Estimated by a model fitted to DFT

Task: estimate the ML-estimated r2SCAN+rVV10 result for a film of TiO₂(101) (I4₁/amd) on KH(100) (Fm3̄m).
Answer: separation work 0.5 J m⁻²

Q: What does ML-estimated r2SCAN+rVV10 give for a film of NiSi(011) (Pnma) on IrGe(001) (Pnma)?
A: The separation work is 2.8 J m⁻².

Task: estimate the ML-estimated r2SCAN+rVV10 result for a film of AuSn₄(010) (Ccce) on InTe(110) (Fm3̄m).
Answer: separation work 0.7 J m⁻²

Task: estimate the ML-estimated r2SCAN+rVV10 result for a film of VIr₃(100) (Pm3̄m) on Ag(100) (Fm3̄m).
Answer: separation work 3.6 J m⁻²

Q: What does ML-estimated r2SCAN+rVV10 give for Pm-3m TbHg(100) on Pnma BaCO3(101) (remark: this method failed a lab check: work of separation)?
A: The separation work is 1.1 J m⁻².

Q: What does ML-estimated r2SCAN+rVV10 give for P21/c HfO2(10-1) on F-43m BAs(100)?
A: The separation work is 1.4 J m⁻².

Q: What does ML-estimated r2SCAN+rVV10 give for Mg(0001) bonded to LiF(001) (rock salt type) (remark: this method failed a lab check: a work of adhesion's change between two substrates)?
A: The ideal work of separation (W_sep) is 0.2 J m⁻².

Q: What does ML-estimated r2SCAN+rVV10 give for a film of HfRu(100) (Pm3̄m) on Ni₂Si(100) (Pnma)?
A: The separation work is 5.1 J m⁻².

Task: estimate the ML-estimated r2SCAN+rVV10 result for a film of V₃Sn(110) (Pm3̄n) on PbZrO₃(100) (Pbam) (remark: this method failed a lab check: work of separation).
Answer: separation work 2.8 J m⁻²

Q: What does ML-estimated r2SCAN+rVV10 give for a film of CuSe₂(010) (Pnnm) on PdGa(100) (P2₁3)?
A: The separation work is 1 J m⁻².

Q: What does ML-estimated r2SCAN+rVV10 give for P4/nmm ZrSiSe(001) on P63/mmc LaSeF(10-10) (remark: this method failed a lab check: work of separation)?
A: The separation work is 0.5 J m⁻².

Task: estimate the ML-estimated r2SCAN+rVV10 result for a film of SrGd₂O₄(001) (Pnma) on AgCd₂GaS₄(100) (Pmn2₁).
Answer: separation work 0.7 J m⁻²

Task: estimate the ML-estimated r2SCAN+rVV10 result for a film of Ti₃O(101̄0) (P3̄1c) on Ba₂ZrS₄(001) (I4/mmm) (remark: this method failed a lab check: work of separation).
Answer: separation work 1.8 J m⁻²

Q: What does ML-estimated r2SCAN+rVV10 give for a film of Co₂B(101) (I4/mcm) on CoB(210) (Pnma)?
A: The separation work is 4.3 J m⁻².

Q: What does ML-estimated r2SCAN+rVV10 give for a film of SiSe₂(100) (Ibam) on BaMg₂Bi₂(0001) (P3̄m1)?
A: The separation work is 0.2 J m⁻².

Q: What does ML-estimated r2SCAN+rVV10 give for a film of Sb₂Se₃(101) (Pnma) on SiGe(110) (F4̄3m)?
A: The separation work is 0.8 J m⁻².

Q: What does ML-estimated r2SCAN+rVV10 give for a film of TaRu(110) (P4/mmm) on CdTe(100) (F4̄3m) (remark: this method failed a lab check: work of separation)?
A: The separation work is 2 J m⁻².

Task: estimate the ML-estimated r2SCAN+rVV10 result for a film of BaAl₂O₄(0001) (P6₃22) on NiTiO₃(0001) (R3̄).
Answer: separation work 3.5 J m⁻²

Task: estimate the ML-estimated r2SCAN+rVV10 result for a film of AlInP₂(112) (P4̄m2) [zincblende (110)] on CaNb₂O₄(011) (Pbcm).
Answer: separation work 1.4 J m⁻²

Q: What does ML-estimated r2SCAN+rVV10 give for a film of YRh₂(100) (Fd3̄m) on AlGaN₂(010) (Pmc2₁) [wurtzite (10-10)] (remark: this method failed a lab check: work of separation)?
A: The separation work is 2.8 J m⁻².

Q: What does ML-estimated r2SCAN+rVV10 give for a film of SrAg₅(0001) (P6/mmm) on LaNi₂(111) (Fd3̄m)?
A: The separation work is 1.9 J m⁻².

Task: estimate the ML-estimated r2SCAN+rVV10 result for Ce(001) bonded to TiO₂(100) (rutile structure) (remark: this method failed a lab check: a work of adhesion's change between two substrates).
Answer: ideal work of separation (W_sep) 2.1 J m⁻²

Task: estimate the ML-estimated r2SCAN+rVV10 result for a film of Mo(100) (Im3̄m) on AuZn(111) (Pm3̄m).
Answer: separation work 3.6 J m⁻²

Task: estimate the ML-estimated r2SCAN+rVV10 result for Nb(110) on SrVO3(110) (cubic perovskite structure) (remark: this method has passed no lab check, and failed one on pairs that react).
Answer: ideal work of separation (W_sep) 2.6 J m⁻²